Surrogate-model predictions

At the ML-predicted HSE06 level, the Al monovacancy and one Li atom in an interstitial position side by side in wurtzite AlN (remark: shallow levels aren't counted) shows a +1/0 level, VBM-referenced of 1.03 eV. At the surrogate HSE06 level, Nb on the Zn sublattice adjacent to La on the Zn sublattice in crystalline InGaZnO4, with Ga and Zn ordered in rows (remark: shallow levels aren't counted) shows a E(+3/+2) − E_VBM of 2.3 eV. At the ML-estimated HSE06 level, tellurium substituting for silicon paired with a cobalt interstitial in silicon (remark: shallow levels aren't counted) shows a +2/+1 ionization level above the VBM of 0.33 eV. According to ML-predicted HSE06, W at a site normally held by Hf as a nearest neighbour of the B-on-Zr substitution in HfZrO4 [Pc] (an ordered alloy) (remark: shallow levels aren't counted) has a -1/-2 charge-state transition energy above the VBM of 4.85 eV. According to ML-estimated HSE06, F on O's site next to a vacancy of Cu in cuprite Cu2O (remark: shallow levels aren't counted) has an energy of the 0/-1 transition above the valence band top of 1.67 eV. According to ML-predicted HSE06, the Be_C-Be_C complex in diamond (C) (remark: shallow levels aren't counted) has a position of the -2/-3 level above the VBM of 4.95 eV. According to surrogate HSE06, a complex of a Cu interstitial and a F interstitial in 4H-SiC (remark: shallow levels aren't counted) has a transition level above valence band (+2/0) of 0.52 eV. According to surrogate HSE06, the N_O substitutional defect adjacent to a single Lu atom replacing Hf in monoclinic HfO2 [P21/c] (remark: shallow levels aren't counted) has a transition level for +1/-2 relative to the VBM of 2.08 eV. According to surrogate HSE06, a nearest-neighbor pair of Ni replacing a Mg atom and a Ca atom occupying a Mg site in MgO [Fm-3m] (remark: shallow levels aren't counted) has a -1/-2 level relative to the VBM of 6.15 eV. At the ML-HSE06 level, a nearest-neighbor pair of strontium replacing a gallium atom and copper substituting for gallium in zinc-blende GaAs [F-43m] (remark: shallow levels aren't counted) shows a ε(-2/-3) referenced to the valence band edge of 0.93 eV. According to ML-estimated HSE06, the first-neighbour pair formed by a vacancy on the Ga sublattice and a single Ga vacancy in wurtzite GaN [P63mc] (remark: shallow levels aren't counted) has a transition level above valence band (-2/-3) of 2.5 eV. According to estimated HSE06, the nearest-neighbour pair of interstitial N and a single Zn atom replacing Si in α-quartz SiO2 (remark: shallow levels aren't counted) has a transition level above valence band (-1/-2) of 5.61 eV. According to ML-estimated HSE06, the first-neighbour pair formed by a single Nb atom replacing In and one Mn atom in an interstitial position in zinc-blende InP (remark: shallow levels aren't counted) has a transition level for +2/+1 relative to the VBM of 0.57 eV. According to ML-HSE06, the Sb_Ge-Li_i pair in α-Ge (remark: shallow levels aren't counted) has a +2/0 thermodynamic level (from VBM) of 0.64 eV. According to ML-HSE06, a single K atom replacing Si and one Ga atom in place of a host O atom on neighbouring sites in Si2N2O [Cmc21] (remark: shallow levels aren't counted) has a thermodynamic +2/+1 level above the valence band of 1.88 eV. According to surrogate HSE06, the 1NN complex of P occupying one La site with a single O vacancy in hexagonal La2O3 (remark: shallow levels aren't counted) has a +1/0 ionization level above the VBM of 4.1 eV. At the surrogate HSE06 level, C on Al's site next to a vacancy of La in rhombohedral LaAlO3 (remark: shallow levels aren't counted) shows a transition level for +2/+1 relative to the VBM of 0.32 eV. According to ML-predicted HSE06, C on O's site next to P on Ga's site in beta-Ga2O3 (remark: shallow levels aren't counted) has a +2/+1 level, VBM-referenced of 2.69 eV. At the ML-predicted HSE06 level, the 1NN complex of substitutional C on the Al site with the Cu-on-Al substitution in sapphire (Al2O3) (remark: shallow levels aren't counted) shows a transition level for +2/+1 relative to the VBM of 0.58 eV. At the ML-HSE06 level, P at a Te site next to Ti on the Cd site in sphalerite-type CdTe (remark: shallow levels aren't counted) shows a transition level above valence band (0/-1) of 1.17 eV. At the ML-predicted HSE06 level, the nearest-neighbour pair of the N interstitial and one H atom in an interstitial position in tetragonal SrTiO3 (remark: shallow levels aren't counted) shows a +3/+2 thermodynamic level (from VBM) of 1.32 eV. According to ML-estimated HSE06, the Sr_B-H_i pair in cubic BN (remark: shallow levels aren't counted) has a 0/-2 level relative to the VBM of 5.27 eV. At the ML-estimated HSE06 level, the Re_Mo substitutional defect paired with Re substituting for Mo at nearest-neighbour distance in molybdenite (MoS2) [P63/mmc] (remark: shallow levels aren't counted) shows a E(+2/+1) − E_VBM of 0.43 eV. At the ML-predicted HSE06 level, one Mg atom in place of a host Al atom as a nearest neighbour of the Ba-on-Al substitution in zinc-blende AlAs (remark: shallow levels aren't counted) shows a ε(0/-1) referenced to the valence band edge of 0.76 eV.